At the ML-r2SCAN, quasi-harmonic to first order level, YHf3N4 in Pm-3m shows a r²SCAN orientation-averaged coefficient of linear thermal expansion at 300 K of 7.0 ppm/K.

According to ML-r2SCAN, quasi-harmonic to first order, Al5Bi3S12 in Ia-3d has a r²SCAN orientation-averaged coefficient of linear thermal expansion at 300 K of 14.8 ppm/K.

At the ML-r2SCAN level, Nb3K2SbO11 in C2 shows a mean linear CTE at 300 K of 8.1 ppm/K.

According to ML-r2SCAN, quasi-harmonic to first order, In2TeO6 in P321 has a r²SCAN orientation-averaged coefficient of linear thermal expansion at 300 K of 4.9 ppm/K.

According to ML-r2SCAN, quasi-harmonic to first order, AlNi6V in P4/mmm has a r²SCAN orientation-averaged coefficient of linear thermal expansion at 300 K of 10.0 ppm/K.

According to ML-r2SCAN, CaSb in Cmmm has a mean linear CTE at 300 K of 16.3 ppm/K.

At the ML-r2SCAN level, MoV3 in Immm shows a mean linear CTE at 300 K of 6.9 ppm/K.

At the ML-r2SCAN level, MnAgTe6Mo6 in Cm shows a mean linear CTE at 300 K of 12.5 ppm/K.

According to ML-r2SCAN, CdBa2O3 in C2/c has a mean linear CTE at 300 K of 13.6 ppm/K.

At the ML-r2SCAN level, BaBi2O4 in Pnma shows a mean linear CTE at 300 K of 14.3 ppm/K.

At the ML-r2SCAN, quasi-harmonic to first order level, Pd2NiFe in C2 shows a r²SCAN orientation-averaged coefficient of linear thermal expansion at 300 K of 13.0 ppm/K.

According to ML-r2SCAN, ZrSmO2N in P21/m has a mean linear CTE at 300 K of 6.2 ppm/K.

At the ML-r2SCAN, quasi-harmonic to first order level, Be2HgTe3 in Cmc21 shows a r²SCAN orientation-averaged coefficient of linear thermal expansion at 300 K of 9.5 ppm/K.

At the ML-r2SCAN level, TiN in Fm-3m shows a mean linear CTE at 300 K of 6.9 ppm/K.

At the ML-r2SCAN level, Ti2CdBa3O8 in P-3m1 shows a mean linear CTE at 300 K of 11.9 ppm/K.

According to ML-r2SCAN, quasi-harmonic to first order, Fe3Zr2Mg75 in P-6m2 has a r²SCAN orientation-averaged coefficient of linear thermal expansion at 300 K of 19.1 ppm/K.

At the ML-r2SCAN, quasi-harmonic to first order level, Ga8O in P-3m1 shows a r²SCAN orientation-averaged coefficient of linear thermal expansion at 300 K of 18.6 ppm/K.

According to ML-r2SCAN, Ca3LiC3N3 in P63/m has a mean linear CTE at 300 K of 15.4 ppm/K.

At the ML-r2SCAN, quasi-harmonic to first order level, TaAlO4 in I41md shows a r²SCAN orientation-averaged coefficient of linear thermal expansion at 300 K of 4.7 ppm/K.

At the ML-r2SCAN level, AlIn3Ag4Hg8S16 in I-42m shows a mean linear CTE at 300 K of 4.8 ppm/K.

According to ML-r2SCAN, quasi-harmonic to first order, ordered Mg0.75Zn0.25Se in P-43m has a r²SCAN orientation-averaged coefficient of linear thermal expansion at 300 K of 6.3 ppm/K.

According to ML-r2SCAN, Ga2MnO4 in I-4 has a mean linear CTE at 300 K of 3.4 ppm/K.

At the ML-r2SCAN, quasi-harmonic to first order level, FeGa7MnB5 in Amm2 shows a r²SCAN orientation-averaged coefficient of linear thermal expansion at 300 K of 12.4 ppm/K.

According to ML-r2SCAN, quasi-harmonic to first order, Al5Co6Si5Rh4 in P4/mmm has a r²SCAN orientation-averaged coefficient of linear thermal expansion at 300 K of 9.5 ppm/K.

According to ML-r2SCAN, quasi-harmonic to first order, Co10Hf7 in C2/m has a r²SCAN orientation-averaged coefficient of linear thermal expansion at 300 K of 8.8 ppm/K.

According to ML-r2SCAN, quasi-harmonic to first order, CrBeBO4 in R3 has a r²SCAN orientation-averaged coefficient of linear thermal expansion at 300 K of 4.2 ppm/K.

At the ML-r2SCAN, quasi-harmonic to first order level, Rb2RaCd5Si3O13 in P-1 shows a r²SCAN orientation-averaged coefficient of linear thermal expansion at 300 K of 9.1 ppm/K.

According to ML-r2SCAN, quasi-harmonic to first order, Sr2CdN in Cmcm has a r²SCAN orientation-averaged coefficient of linear thermal expansion at 300 K of 18.0 ppm/K.

According to ML-r2SCAN+rVV10, quasi-harmonic to first order, SnSr2SbAs in P21/m has a r²SCAN orientation-averaged coefficient of linear thermal expansion at 300 K of 11.6 ppm/K.

According to ML-r2SCAN, Si3As9Rh14Au8 in Immm has a mean linear CTE at 300 K of 10.8 ppm/K.

At the ML-r2SCAN, quasi-harmonic to first order level, MnSi4Ge4 in P-1 shows a r²SCAN orientation-averaged coefficient of linear thermal expansion at 300 K of 7.3 ppm/K.

At the ML-r2SCAN, quasi-harmonic to first order level, CrRu2Ge in Fm-3m shows a r²SCAN orientation-averaged coefficient of linear thermal expansion at 300 K of 7.4 ppm/K.